# Estimates from a network trained on simulations for known or invented materials

When ZnSn2PN5 (No. 4) is calculated with ML-r²SCAN, the mean lattice thermal conductivity with one isotope of each element at 300 K by the Boltzmann equation in r2SCAN is 13 W/(m K).
When BaSrThO4 (No. 55) (temperature: 300) is calculated with ML-r²SCAN, the mean lattice thermal conductivity with one isotope of each element at 300 K by the Boltzmann equation in r2SCAN is 2.6 W/(m K).
When CaSnSiO5 (Fdd2) (at 300 K) is calculated with ML-r²SCAN, the isotopically pure lattice thermal conductivity is 2.4 W/(m K).
We ran ML-r2SCAN+rVV10 on Rb2PtTe8S8 (No. 117) (temperature: 300) and found that its mean lattice thermal conductivity with one isotope of each element at 300 K by the Boltzmann equation in r2SCAN is 0.28 W/(m K).
When Sr2Sc2O5 (No. 123) (at 300 K) is calculated with ML-r²SCAN, the isotopically pure lattice thermal conductivity is 3 W/(m K).
When FrInSeS (No. 9) (at 300 K) is calculated with ML-r2SCAN+rVV10, the isotopically pure lattice thermal conductivity is 0.5 W/(m K).
When ScVO3 (R-3) (at 300 K) is calculated with ML-r2SCAN+U, the isotopically pure lattice thermal conductivity is 14 W/(m K).
We ran ML-r²SCAN on Lu3LaO6 (No. 146) (temperature: 300) and found that its mean lattice thermal conductivity with one isotope of each element at 300 K by the Boltzmann equation in r2SCAN is 7 W/(m K).